ML-r2SCAN predicts that tetragonal FeNi2Cu [P4/mmm, no. 123] has a largest principal value of ω_p of 6.49 eV. ML-r2SCAN predicts that orthorhombic HfY7 [Immm, no. 71] has a largest principal value of ω_p of 2.34 eV. ML-r2SCAN predicts that orthorhombic ThRhO2 [Amm2, no. 38] has a largest principal value of ω_p of 3.83 eV. ML-r2SCAN gives Pt5AlSb [P4/mmm] a largest principal value of ω_p of 2.74 eV. ML-r2SCAN predicts that orthorhombic Ta5Sn [Cmmm, no. 65] has a largest principal value of ω_p of 4.21 eV. ML-r2SCAN gives orthorhombic TiTa14Ru [Cmmm, no. 65] a largest principal value of ω_p of 6.65 eV. ML-r2SCAN predicts that orthorhombic Sr2Mg4Zn5 [Fmmm, no. 69] has a largest principal value of ω_p of 4.66 eV. ML-r2SCAN gives hexagonal Mo4AlU10 [P6/mmm, no. 191] a largest principal value of ω_p of 2.55 eV. ML-r2SCAN gives monoclinic V8C2Mg [C2/m, no. 12] a largest principal value of ω_p of 2.46 eV. ML-r2SCAN gives orthorhombic MgAl2In5 [Immm, no. 71] a largest principal value of ω_p of 8.07 eV. ML-r2SCAN gives Ca2PdZn4Ge3 [P-4m2] a largest principal value of ω_p of 4.64 eV. ML-r2SCAN predicts that monoclinic Ca3Pd2Sn4 [C2/m, no. 12] has a largest principal value of ω_p of 3.98 eV. ML-r2SCAN predicts that tetragonal Ti4In5 [I4/m, no. 87] has a largest principal value of ω_p of 2.63 eV. ML-r2SCAN gives Sc4B3Si4 [P-1] a largest principal value of ω_p of 3.70 eV. ML-r2SCAN predicts that Fe3Ni5 [Amm2] has a largest principal value of ω_p of 6.34 eV. ML-r2SCAN gives rhombohedral SrMgPdGa [R3m, no. 160] a largest principal value of ω_p of 5.53 eV.